Estimated by a model fitted to DFT

compound, theory, remark, work of separation [J/m²]
YB12 (100) grown on Cu6Sn5 (001), ML-predicted r2SCAN+rVV10, -, 2.16
Pm-3m TiRe(110) on P-6m2 TaN(10-10), ML-predicted r2SCAN+rVV10, -, 3.95
Ni3Ge (110) grown on CdBr2 (0001), ML-predicted r2SCAN+rVV10, this method failed a lab check: work of separation, 0.85
WC (10-10) grown on WS2 (0001), ML-predicted r2SCAN+rVV10, this method failed a lab check: work of separation, 0.43